Surrogate-model predictions

ML-r2SCAN+rVV10 gives the YGe3(010) [Cmcm]/Cu2ZnSnS4(100) [I-4] interface (remark: this method failed a lab check: work of separation) a work of separation of 2.28 J/m2.
ML-r2SCAN+rVV10 gives the Hf2Ge(211) [I4/mcm]/CoGe2(201) [Cmce] interface a work of separation of 3.02 J/m2.
ML-r2SCAN+rVV10 predicts that the Co(111) [Fm-3m]/Zr(0001) [P6_3/mmc] interface has a work of separation of 4.45 J/m2.
ML-r2SCAN+rVV10 predicts that the CrO2(100) [P4_2/mnm]/NiF2(101) [P4_2/mnm] interface (remark: this method failed a lab check: work of separation) has a work of separation of 1.5 J/m2.
ML-r2SCAN+rVV10 predicts that Ibam SiS2(010) on R-3c LaAlO3(01-12) has a work of separation of 0.37 J/m2.
ML-r2SCAN+rVV10 predicts that P63/mmc MnSb(10-10) on P63/mmc CaIn2P2(10-10) (remark: this method failed a lab check: work of separation) has a work of separation of 0.85 J/m2.
ML-r2SCAN+rVV10 predicts that Pm-3m LaCd(100) on Pnma TiSi(110) has a work of separation of 2.5 J/m2.
ML-r2SCAN+rVV10 gives the LaTe(100) [Fm-3m]/W(100) [Im-3m] interface a work of separation of 2.56 J/m2.
ML-r2SCAN+rVV10 gives the V3Sn(110) [Pm-3n]/W5Si3(110) [I4/mcm] interface a work of separation of 5.65 J/m2.
ML-r2SCAN+rVV10 gives the Bi2Te2S(0001) [R-3m]/GeS(001) [Pnma] interface a work of separation of 0.22 J/m2.
ML-r2SCAN+rVV10 gives the Ta(110) [Im-3m]/LaSeF(10-12) [P6_3/mmc] interface (remark: this method failed a lab check: work of separation) a work of separation of 1.81 J/m2.
ML-r2SCAN+rVV10 gives the LaSn3(100) [Pm-3m]/RuAl(100) [Pm-3m] interface a work of separation of 4.42 J/m2.